Zr10CrBi4Sb (I422) by ML-DFT-r2SCAN => DOS at EF 0.76 per eV per atom
MoTc4BeSi2 (I4/mcm) by ML-DFT-r2SCAN => DOS at EF 0.690 per eV per atom
Nb5Mo4Rh (P4/mmm) by ML-DFT-r2SCAN => DOS at EF 0.619 per eV per atom
Sc3Pt2Si4 (C2/m) by ML-DFT-r2SCAN => DOS at EF 0.381 per eV per atom
YPd3Co2 (P6/mmm) by ML-DFT-r2SCAN => DOS at EF 0.74 per eV per atom
Ti21Ge11 (Amm2) by ML-DFT-r2SCAN => DOS at EF 0.556 per eV per atom
Ba2Pd4GeBi3 (P-4m2) by ML-DFT-r2SCAN => DOS at EF 0.551 per eV per atom
NaAc6Ta6V4GeN18 (R3m) by ML-DFT-r2SCAN => DOS at EF 0.203 per eV per atom
Ag2Ga2Sn (C2/m) by ML-DFT-r2SCAN => DOS at EF 0.308 per eV per atom
Nb2Cr4CoNiSe12 (P-42m) by ML-DFT-r2SCAN => DOS at EF 0.220 per eV per atom
Sc2Ru3Al9 (Cmcm) by ML-DFT-r2SCAN => DOS at EF 0.446 per eV per atom
ZrCu5Pt6 (Pm) by ML-DFT-r2SCAN => DOS at EF 0.368 per eV per atom